Predictions of a model fitted to DFT for possibly hypothetical materials.

[ML-r²SCAN+U] Cd2FeNbO6 (R3): hydrostatic bulk modulus = 161 GPa
[ML-r²SCAN+rVV10] ordered CaSe0.5S0.5 (I-42d): hydrostatic bulk modulus = 37 GPa
[ML-DFT-r2SCAN] GePdSrZn2 (Cmcm): hydrostatic bulk modulus = 72 GPa
[ML-DFT-r2SCAN] CoIn2Sc3 (P4/mmm): hydrostatic bulk modulus = 81 GPa
[ML-DFT-r2SCAN] Y4S (I-42d): hydrostatic bulk modulus = 49 GPa
[ML-DFT-r2SCAN] F7GeRbSr (P21): hydrostatic bulk modulus = 36 GPa
[ML-DFT-r2SCAN] CrLi4O6Pa (P4122): hydrostatic bulk modulus = 100 GPa
[ML-DFT-r2SCAN] TeVYZr6 (Pmm2): hydrostatic bulk modulus = 86 GPa
[ML-DFT-r2SCAN] Al2CrMn2NbPt9 (Pm): hydrostatic bulk modulus = 209 GPa
[ML-DFT-r2SCAN] Sn3Sr12Zn (P4/mmm): hydrostatic bulk modulus = 21 GPa
[ML-DFT-r2SCAN] Mg2Sc9Zr (P4/mmm): hydrostatic bulk modulus = 55 GPa
[ML-DFT-r2SCAN] Al4Sc5Zn (P4/mmm): hydrostatic bulk modulus = 82 GPa
[ML-DFT-r2SCAN] Ca4Cr3Ni18Ag4Sn5 (P-4): hydrostatic bulk modulus = 112 GPa
[ML-DFT-r2SCAN] La2Si3O9 (C2/m): hydrostatic bulk modulus = 114 GPa
[ML-DFT-r2SCAN] Y2TaIn (Fm-3m): hydrostatic bulk modulus = 74 GPa
[ML-r²SCAN+rVV10] BeSiSn2Sr6 (Fm-3m): hydrostatic bulk modulus = 29 GPa
[ML-r²SCAN+rVV10] AgGeInSe4 (I-4): hydrostatic bulk modulus = 34 GPa
[ML-DFT-r2SCAN] Ga3Te2Pd2 (C2/m): hydrostatic bulk modulus = 56 GPa
[ML-DFT-r2SCAN] NbO8P2Ti (C2/m): hydrostatic bulk modulus = 86 GPa
[ML-DFT-r2SCAN] Fe2GeIn (Pm-3m): hydrostatic bulk modulus = 97 GPa
[ML-r²SCAN+U] CdNiO4Si (Cmc21): hydrostatic bulk modulus = 138 GPa
[ML-r²SCAN+U] F6InLiMn (P312): hydrostatic bulk modulus = 79 GPa
[ML-DFT-r2SCAN] Nb14PdRu (Cmmm): hydrostatic bulk modulus = 186 GPa
[ML-DFT-r2SCAN] Al6PdRh (I-4): hydrostatic bulk modulus = 120 GPa
[ML-r²SCAN+U] MnFe2O5 (Cmcm): hydrostatic bulk modulus = 192 GPa
[ML-r²SCAN+rVV10] Ba2GeS2Te2 (P21/m): hydrostatic bulk modulus = 31 GPa
[ML-DFT-r2SCAN] C3Co4Ga6La6Ru2 (Fmm2): hydrostatic bulk modulus = 89 GPa
[ML-DFT-r2SCAN] MnRh3Sc2 (Cmmm): hydrostatic bulk modulus = 156 GPa
[ML-DFT-r2SCAN] Co2Cu4Fe5Rh10Ta (Fm-3m): hydrostatic bulk modulus = 220 GPa
[ML-DFT-r2SCAN] HoO12Y7 (I212121): hydrostatic bulk modulus = 151 GPa
[ML-DFT-r2SCAN] HgRh5Sn6 (P4/mmm): hydrostatic bulk modulus = 122 GPa
[ML-DFT-r2SCAN] Si4SrY (C2221): hydrostatic bulk modulus = 69 GPa